Estimates for ideal, clean interfaces

Within surrogate r2SCAN+rVV10, P21/c ZrO2(110) on P213 FeSi(100) is found to have a W<sub>sep</sub> of 1.6 J m-2.
cubic hafnium oxide (111) on cubic lithium chloride (100) was studied in surrogate r2SCAN+rVV10, where its W<sub>sep</sub> equals 0.3 J m-2.
cubic zirconium carbide (100) on rhombohedral magnesium carbonate (10-14) was studied in surrogate r2SCAN+rVV10 (remark: this method failed a lab check: work of separation), where its W<sub>sep</sub> equals 0.5 J m-2.
fcc platinum(110) on orthorhombic Cs<sub>2</sub>P<sub>3</sub>(001) was studied in surrogate r2SCAN+rVV10 (remark: this method failed a lab check: work of separation), where its W<sub>sep</sub> equals 0.7 J m-2.
Pm-3m MgPd(100) on F-43m CdTe(100) was studied in surrogate r2SCAN+rVV10 (remark: this method failed a lab check: work of separation), where its W<sub>sep</sub> equals 1.7 J m-2.
Within surrogate r2SCAN+rVV10, fcc palladium(110) on cubic BaMoO<sub>3</sub>(100) is found to have a W<sub>sep</sub> of 2.2 J m-2.
Within surrogate r2SCAN+rVV10, vanadium(110) on nickel germanide (011) (remark: this method has passed no lab check, and failed one on pairs that react) is found to have a W<sub>sep</sub> of 3.8 J m-2.
scandium(0001) on diamond-structured carbon(111) was studied in surrogate r2SCAN+rVV10 (remark: this method failed its lab check), where its W<sub>sep</sub> equals 3 J m-2.